Estimates only: a machine-learned model predicted what each named method would give, and no value below is a calculation or measurement. Some random noise has been added.

The surrogate DFT-r2SCAN value of the energy of segregation (dopant at the optimal interface site minus dopant in the semiconductor) for one scandium atom in an interstitial position at the interface of CoSi2 on Ge(111) (remark: an idealized interface) is -2.0 eV.
For Ca(001) in contact with ScB2(10-11) across an interface containing chlorine at 0.50 monolayer coverage (remark: not checked against measurements), the surrogate DFT-r2SCAN interfacial work of separation is 1.59 J/m^2.
The entry for the titanium interstitial placed at the Li-on-SiGe(100) interface (remark: an idealized interface) records the surrogate DFT-r2SCAN interfacial segregation energy (energy at the preferred interface site, taking the semiconductor interior as zero) as -0.46 eV.
With the surrogate DFT-r2SCAN functional, the dopant segregation energy for substitutional phosphorus on the Si site in the interfacial region of Ta5B6/Si(110) (remark: an idealized interface) works out to -1.41 eV.
